ML estimates for known or invented materials (not simulated directly).

With ML-DFT-r2SCAN, we obtain for the Al2O3/Ir3Zn interface, interfacial oxygen 2 nm⁻² (remark: a learned potential made the glass) a unrelaxed work of separation of 1.74 J/m².
With ML-DFT-r2SCAN, we obtain for crystalline Ir3TaN4 on amorphous Al2O3 (remark: a learned potential made the glass) a unrelaxed work of separation of 1.39 J/m².
With ML-DFT-r2SCAN, we obtain for the Al2O3/crystalline CdNbN2 interface (remark: a learned potential made the glass) a unrelaxed work of separation of 1.24 J/m².
Calculations on the ZrO2/crystalline Hf3IrN4 interface with ML-DFT-r2SCAN (remark: a learned potential made the glass) yield a unrelaxed work of separation of 2.25 J/m².